Surrogate-model predictions

Formula & Symmetry & Case & Theory & Remark & Result \\
\hline
monoclinic HfO2 & - & nearest-neighbour pair of Cu at an interstitial site and Cu at an interstitial site & surrogate HSE06 & - & binding energy (positive if they attract) (between neutral defects) 1.31 eV \\
diamond cubic Si & Fd-3m & nearest-neighbor pair of Te in place of one Si atom and Re on the Si site & ML-estimated HSE06 & shallow levels aren't counted & ε(+1/0) referenced to the valence band edge 1.04 eV \\
ZrO2 & - & Lu interstitial in the +3 charge state, monoclinic & ML-r2SCAN & - & long-range migration barrier 2.2 eV \\
4H-SiC & - & Ga substituting for Si with the Ta-on-Si substitution as its nearest neighbour & estimated HSE06 & - & binding energy for all-neutral constituents 2.69 eV \\
beta-gallium sesquioxide & - & lithium dopant on a gallium site paired with the vanadium interstitial & surrogate hybrid DFT (HSE06) & - & pair binding energy (positive means attraction) for Fermi level at the conduction band minimum 1.49 eV \\
tetragonal SrTiO3 & - & F_O substitutional defect in the first coordination shell of interstitial F & surrogate HSE06 & shallow levels aren't counted & depth of the +2/+1 level below the CBM 2.9 eV \\
wurtzite GaN & - & substitutional tungsten on the gallium sublattice beside lanthanum replacing a gallium atom & ML-predicted HSE06 & - & binding energy (positive if they attract) (La_Ga(0) + W_Ga(+3) → La_Ga–W_Ga(+3)) 0.25 eV \\
α-Al2O3 & - & Mo on Al's site next to interstitial Cu & estimated HSE06 & - & binding energy (Fermi level at the conduction band's bottom) 1.25 eV \\
HfZrO4 & Pc & Al_Hf-N_i complex, an ordered alloy & ML-predicted HSE06 & - & association energy for Al_Hf(-1) + N_i(+2) → Al_Hf–N_i(+1) 1.66 eV \\
diamond-cubic Ge & - & nearest-neighbor pair of substitutional Te on the Ge sublattice and As at a Ge site & estimated HSE06 & - & pair binding energy (As_Ge(+1) + Te_Ge(+2) + 2 e⁻ → As_Ge–Te_Ge(+1)) 0.29 eV \\
SnO2 & P42/mnm & Fe migration by the interstitial mechanism, rutile, charge +3 & ML-predicted r2SCAN & - & migration energy 0.6 eV \\